Surrogate-model predictions

Q: What does ML-estimated r2SCAN+rVV10 give for Fm-3m PaN(100) on P-3m1 HfTe2(0001)?
A: The interfacial work of separation is 1.4 J m⁻².